Surrogate-model predictions

cubic ZrRu(100) covered by hexagonal WN(0001)
functional: ML-estimated r2SCAN+rVV10
work of separation per unit area: 5.88 J/m²

monoclinic HgCdO2(11-1) covered by tetragonal Mo5Si3(110)
functional: ML-estimated r2SCAN+rVV10
remark: this method failed a lab check: work of separation
work of separation per unit area: 2.78 J/m²

monoclinic BiSe2(100) covered by half-Heusler NbFeSb(110)
functional: ML-estimated r2SCAN+rVV10
work of separation per unit area: 2.58 J/m²

cubic MgAg(100) covered by hexagonal Hf3Al3C5(0001)
functional: ML-estimated r2SCAN+rVV10
work of separation per unit area: 2.38 J/m²

tetragonal Hf2Si(211) covered by cubic LuS(100)
functional: ML-estimated r2SCAN+rVV10
work of separation per unit area: 1.79 J/m²

hexagonal Dy(0001) covered by hexagonal Mg(10-11)
functional: ML-estimated r2SCAN+rVV10
work of separation per unit area: 1.75 J/m²

P-6m2 NbN(10-10) on P-6m2 WN(10-10)
functional: ML-estimated r2SCAN+rVV10
work of separation per unit area: 2.85 J/m²

cubic BeSe(110) covered by α-V2C(110)
functional: ML-estimated r2SCAN+rVV10
remark: this method failed a lab check: work of separation
work of separation per unit area: 2.33 J/m²

Fd-3m CoCr2O4(110) on Fm-3m Mg2Sn(110)
functional: ML-estimated r2SCAN+rVV10
work of separation per unit area: 1.74 J/m²

tetragonal PtS(110) covered by orthorhombic CrSBr(001)
functional: ML-estimated r2SCAN+rVV10
work of separation per unit area: 0.34 J/m²

Fm-3m Ir(100) on Pm-3n Nb3Ge(100)
functional: ML-estimated r2SCAN+rVV10
work of separation per unit area: 5.25 J/m²

NbN(110) (rock salt structure)/Tl(0001) interface
functional: ML-estimated r2SCAN+rVV10
remark: this method has passed no lab check, and failed one on pairs that react
interface separation energy: 1.68 J/m²